{"compound": "BaCaAuBi (331) surface", "space_group": "F-43m", "system": "from the bulk band edges", "method": "ML-HSE06 hybrid DFT", "valence band maximum below the vacuum level [eV]": 3.12}
{"compound": "amorphous silicon strontium magnesium oxynitride (Sr/(Si+Sr+Mg) = 0.15, Mg/(Si+Sr+Mg) = 0.13, N/(N+O) = 0.12)", "method": "ML-r2SCAN meta-GGA", "remark": "a learned potential made the glass", "E_form [eV per atom]": -2.74}
{"compound": "Au2S3 (digold trisulfide)", "space_group": "P-3", "method": "ML-r2SCAN meta-GGA", "predicted band gap [eV]": 0.56}
{"compound": "Mo0.67Zr0.14W0.13Nb0.06 metallic glass", "method": "ML-r2SCAN meta-GGA", "remark": "a learned potential made the glass", "E_form [eV per atom]": 0.28}